Machine-learning estimates, not calculations

estimated r2SCAN+rVV10 run on face-centered cubic Au(111) deposited on orthorhombic SrCO3(001) (remark: this method failed a lab check: work of separation) finished: work of separation = 0.49 J/m²
estimated r2SCAN+rVV10 run on Pna21 CdP2(010) on P21/m ZrS3(001) finished: work of separation = 0.34 J/m²
estimated r2SCAN+rVV10 run on cubic RhSi(100) deposited on tetragonal Hf3Ge2(100) finished: work of separation = 3.4 J/m²
estimated r2SCAN+rVV10 run on Im-3m Fe(111) on Pnnm Zr2Se(010) finished: work of separation = 3.62 J/m²
estimated r2SCAN+rVV10 run on monoclinic ZrTe3(10-1) deposited on tetragonal BaO2(001) (remark: this method failed a lab check: work of separation) finished: work of separation = 0.4 J/m²
estimated r2SCAN+rVV10 run on rhombohedral NaRhO2(0001) deposited on trigonal Ac2O3(0001) finished: work of separation = 0.51 J/m²
estimated r2SCAN+rVV10 run on Pm-3m TmTl(111) on P63mc BeO(0001)A (remark: this method failed a lab check: work of separation) finished: work of separation = 2.26 J/m²
estimated r2SCAN+rVV10 run on P63/mmc V2GaC(0001) on Pmc21 ScAlN2(110) [wurtzite (10-10)] (remark: this method failed a lab check: work of separation) finished: work of separation = 2.78 J/m²
estimated r2SCAN+rVV10 run on tetragonal Zr5Te4(100) deposited on tetragonal ZrSiS(001) finished: work of separation = 0.42 J/m²
estimated r2SCAN+rVV10 run on P21/m Ir4Si5(001) on I4/mmm In(101) finished: work of separation = 2.02 J/m²
estimated r2SCAN+rVV10 run on orthorhombic TiGe2(010) deposited on orthorhombic Zn2SnO4(001) [spinel (100)] (remark: this method failed a lab check: work of separation) finished: work of separation = 1.6 J/m²
estimated r2SCAN+rVV10 run on orthorhombic Cu3Ge(001) deposited on bct In(110) finished: work of separation = 1.68 J/m²